{"formula": "Ca2Pt3CuGa4", "sg": "P-4m2", "xc": "ML-r²SCAN", "formation energy from the elements [eV/atom]": -0.80}
{"formula": "K5La5Si12Ni20P8", "sg": "R3", "xc": "ML-r²SCAN", "formation energy from the elements [eV/atom]": -0.71}